# Properties predicted by machine learning for real and hypothetical materials

## Al₃₇.₀₅Y₁.₉₉Si₀.₈O₆₀.₁₆ glass
ML-r²SCAN with HSE06's shift results
remark: a learned potential made the glass; this method failed a lab check
predicted Tauc gap: 5.73 eV

## P6₃/mmc MoTe₂(0001)/Fm-3m Xe(110) interface
ML-r²SCAN+rVV10 with HSE06 band edges results
valence offset (film less substrate): 3.04 eV

## ZrCuAl₂ (space group P4/mmm)
ML-r2SCAN results
predicted band gap: 0.00 eV

## BeS (space group P6₃mc)
ML-r2SCAN results
remark: without LO-TO splitting
highest zone-center phonon: 634 cm⁻¹

## Au(001)/Nb₂O₅(111) (B-type pentoxide structure) interface
ML-r²SCAN+rVV10 with HSE06 band edges results
electron barrier: 0.85 eV

## Ga₁₃.₁Al₁₂.₇Zn₉.₈Zr₅.₃O₅₉.₁ glass
ML-r²SCAN+rVV10 results
remark: a learned potential made the glass
Young's modulus: 117 GPa

## ordered In₀.₂₅Ga₀.₇₅N (space group Cm), Mg dopant on a Ga site (MgGa)
ML-r²SCAN with HSE06 band edges results
remark: further charges may be stable
transition level above valence band (0/-1): 0.15 eV

## Y₄MgGa₁₂ (space group Im-3m)
ML-r²SCAN+rVV10 results
bulk modulus: 77 GPa

## B₁₈Te₂₁Sb₄ (space group R32)
ML-r²SCAN, quasi-harmonic to first order results
mean linear thermal expansion at 300 K by r2SCAN: 8.3 10⁻⁶/K

## Mg(NO₃)₂ (space group Pa-3), Mg vacancy defect (VMg)
ML-r²SCAN with HSE06 band edges results
remark: further charges may be stable
transition level above valence band (+1/0): 1.02 eV

## β-Al1.25Ga0.75O3/β-Ga2O3 on β-Al1.25Ga0.75O3(001)
an ML model of a dielectric-dependent hybrid + SOC results
remark: this method failed a lab check
electron barrier from the first layer into the second: -1.24 eV

## RaCo2(VO4)2 (space group P-3)
ML-r²SCAN+U results
electron effective mass: 7.2 electron masses